The numbers that follow are not calculations or measurements: all are machine-learned estimates of what the specified method would give. Some random noise has been added.

If ML-predicted HSE06 hybrid DFT is used for the La-Li pair (La_{Si}–Li_{Si}) in zinc-blende Si0.5Ge0.5 (ordered alloy structure), the resulting binding energy of the complex (neutral pair from neutral constituents, isolated defects minus complex) is 1.47 eV.
The ML-predicted HSE06 hybrid DFT result for the binding energy (positive if they attract) (between neutral defects) of the Mn_{Si}–Zr_{Ge} center in zinc-blende Si0.5Ge0.5 (modeled as an ordered alloy) is 1.78 eV.
For a vacant site bordered by two Bi and one Zn in substitutional positions in diamond cubic Si (Fd-3m), ML-predicted HSE06 hybrid DFT gives the vacancy-dopant cluster binding energy (amount by which the neutral cluster lies below all its isolated neutral parts) as about 5.9 eV.
Density functional theory with ML-predicted HSE06 hybrid DFT puts the E_bind (neutral defects, energy cost of separating the pair) for Zr at the Ge position complexed with Pd in an interstitial position in zinc-blende Si0.5Ge0.5 (ordered alloy structure) at about 2.4 eV.
The table lists the ML-predicted HSE06 hybrid DFT binding energy for neutral defects (energy cost of separating the pair) for a Sc atom occupying a Si lattice site paired with a P atom occupying a Si lattice site in zinc-blende Si0.5Ge0.5 (atomically ordered alloy) as 1.2 eV.
[ML-predicted HSE06 hybrid DFT] The binding energy (positive if they attract) (between neutral defects) for H on Ge's site next to interstitial vanadium in diamond-cubic Ge (Fd-3m) is 2.4 eV.
For the complex binding energy (positive means attraction) for neutral pair from neutral constituents for the F–O complex (F_{Ge}–O_{Ge}) in diamond-cubic germanium, the ML-predicted HSE06 hybrid DFT value is 1.65 eV.
For Ru on Ge's site next to vanadium on Ge's site in diamond-cubic Ge (Fd-3m), the association energy (isolated defects minus complex) for neutral defects expected from ML-predicted HSE06 hybrid DFT is 1.5 eV.
We report the ML-predicted HSE06 hybrid DFT E_bind (> 0 is attractive) for neutral defects for Al on Ge's site next to Sc on Ge's site in zinc-blende SiGe (F-43m, an ordered alloy) as 0.9 eV.
Estimated binding energy of the complex for neutral pair from neutral constituents (positive if bound) for a defect pair of a F interstitial defect and Mg on a lattice site in diamond cubic silicon (ML-predicted HSE06 hybrid DFT): 2.3 eV.
The ML-predicted HSE06 hybrid DFT result for the incremental interstitial binding energy of a vacancy whose nearest neighbours include four Be in diamond-cubic germanium (Fd-3m) after capturing Ag at an interstitial site (remark: all defects neutral) is 3.1 eV.
The ML-predicted HSE06 hybrid DFT value of the binding energy (positive if they attract) (between neutral defects) for Sb on Ge's site next to Y on Ge's site in diamond-cubic Ge (Fd-3m) is 1.65 eV.
What does ML-predicted HSE06 hybrid DFT give for the pairing energy (positive means attraction) for neutral pair from neutral constituents of Ru on Si's site next to interstitial Pd in zinc-blende SiGe (F-43m, an ordered alloy)? 1.4 eV.
With ML-predicted HSE06 hybrid DFT, the interstitial trapping energy for a single vanadium interstitial bound to a vacancy decorated with four Al on adjacent substitutional sites in diamond cubic silicon (remark: all defects neutral) is 2.2 eV.
Turning to Si-I containing the O interstitial attached to a single As3V defect (remark: all defects neutral), the ML-predicted HSE06 hybrid DFT incremental interstitial binding energy amounts to 1.27 eV.
